Machine-learning estimates, not calculations

h-BN (P63/mmc), Sb on B's site next to a vacancy of B by surrogate DFT-HSE06 (remark: shallow levels aren't counted) -> double donor level (1+/2+) below Ec 5.04 eV
elemental silicon (Si), substitutional Mg paired with a Li interstitial (Mg_Si–Li_i) by ML-predicted DFT-HSE06 (remark: shallow levels aren't counted) -> donor level (0/1+) below Ec 1.02 eV
tetragonal rutile tin(IV) oxide, substitutional Be on the Sn site paired with substitutional Be on the Sn site (Be_Sn–Be_Sn) by ML-estimated DFT-HSE06 (remark: shallow levels aren't counted) -> triple acceptor level (3−/2−) below Ec 0.53 eV
alpha-quartz silicon(IV) oxide (P3221, No. 154), substitutional Al on the Si site paired with substitutional Ba on the Si site (Al_Si–Ba_Si) by ML-DFT-HSE06 (remark: shallow levels aren't counted) -> double acceptor level (2−/1−) below Ec 4.11 eV
molybdenite (moly disulfide) (P63/mmc, No. 194), substitutional Sr on the Mo site paired with a Mo monovacancy (Sr_Mo–V_Mo) by ML-predicted DFT-HSE06 (remark: shallow levels aren't counted) -> triple acceptor level (3−/2−) below Ec 0.03 eV
tetragonal strontium titanium trioxide, substitutional P on the O site paired with a Sr monovacancy (P_O–V_Sr) by surrogate DFT-HSE06 (remark: shallow levels aren't counted) -> transition level (3+/5+) below Ec 2.25 eV
cubic Y2O3 (Ia-3), Be on Y's site next to Ga on Y's site by ML-DFT-HSE06 (remark: shallow levels aren't counted) -> acceptor level (1−/0) below Ec 4.22 eV
monoclinic hafnium(IV) oxide, substitutional Ta on the Hf site paired with a Li interstitial (Ta_Hf–Li_i) by surrogate DFT-HSE06 (remark: shallow levels aren't counted) -> double donor level (1+/2+) below Ec 1.45 eV
α-tin(II) oxide, substitutional Cl on the O site paired with an O interstitial (Cl_O–O_i) by surrogate DFT-HSE06 (remark: shallow levels aren't counted) -> transition level (1−/1+) below Ec 0.42 eV
hexagonal germanium(IV) oxide, substitutional Nb on the Ge site paired with substitutional Sc on the Ge site (Nb_Ge–Sc_Ge) by ML-estimated DFT-HSE06 (remark: shallow levels aren't counted) -> acceptor level (1−/0) below Ec 0.12 eV
wurtzite GaN (P63mc), C on Ga's site next to interstitial Cu by ML-estimated DFT-HSE06 (remark: shallow levels aren't counted) -> triple donor level (2+/3+) below Ec 2.98 eV
zinc-blende carborundum, substitutional Ge on the C site paired with a Mn interstitial (Ge_C–Mn_i) by estimated DFT-HSE06 (remark: shallow levels aren't counted) -> donor level (0/1+) below Ec 0.32 eV
beta-trisilicon tetranitride (P63/m, No. 176), substitutional Ta on the Si site paired with a Si monovacancy (Ta_Si–V_Si) by ML-estimated DFT-HSE06 (remark: shallow levels aren't counted) -> double acceptor level (2−/1−) below Ec 3.15 eV
rhombohedral perovskite lanthanum aluminium oxide, substitutional In on the La site paired with substitutional Zr on the Al site (In_La–Zr_Al) by ML-DFT-HSE06 (remark: shallow levels aren't counted) -> double donor level (1+/2+) below Ec 5.31 eV
monoclinic indium gallium zinc oxide (InGaZnO4) (P2/m, No. 10), substitutional Cd on the In site paired with substitutional Nb on the Zn site (Cd_In–Nb_Zn), alloy in an ordered configuration by ML-predicted DFT-HSE06 (remark: shallow levels aren't counted) -> donor level (0/1+) below Ec 0.06 eV
rutile (titanium dioxide), pair made of a K-for-Ti substitution and interstitial Ti by ML-estimated DFT-HSE06 (remark: shallow levels aren't counted) -> donor level (0/1+) below Ec 0.46 eV
diamond-cubic Ge (Fd-3m), vacancy of Ge next to interstitial K by estimated DFT-HSE06 (remark: shallow levels aren't counted) -> double acceptor level (2−/1−) below Ec 0.39 eV
baddeleyite (zirconium(IV) oxide), substitutional P on the Zr site paired with an O interstitial (P_Zr–O_i) by ML-estimated DFT-HSE06 (remark: shallow levels aren't counted) -> triple donor level (2+/3+) below Ec 4.37 eV
diamond (carbon), substitutional Zn paired with a Cr interstitial (Zn_C–Cr_i) by surrogate DFT-HSE06 (remark: shallow levels aren't counted) -> donor level (0/1+) below Ec 3.41 eV
alpha-Al2O3 (R-3c), Cd on Al's site next to S on O's site by ML-predicted DFT-HSE06 (remark: shallow levels aren't counted) -> acceptor level (1−/0) below Ec 5.72 eV
zinc-blende ZnS, substitutional Ti on the Zn site paired with a N interstitial (Ti_Zn–N_i) by surrogate DFT-HSE06 (remark: shallow levels aren't counted) -> double donor level (1+/2+) below Ec 3.09 eV
hexagonal lanthanum sesquioxide, substitutional C on the La site paired with a Be interstitial (C_La–Be_i) by ML-DFT-HSE06 (remark: shallow levels aren't counted) -> transition level (3−/1−) below Ec 1.4 eV
zircon-type ZrSiO4, substitutional Ge on the Zr site paired with substitutional Ni on the Si site (Ge_Zr–Ni_Si) by ML-estimated DFT-HSE06 (remark: shallow levels aren't counted) -> double donor level (1+/2+) below Ec 6.23 eV
zinc monoselenide (ZnSe), substitutional Li on the Zn site paired with substitutional Mg on the Zn site (Li_Zn–Mg_Zn) by ML-estimated DFT-HSE06 (remark: shallow levels aren't counted) -> acceptor level (1−/0) below Ec 2.41 eV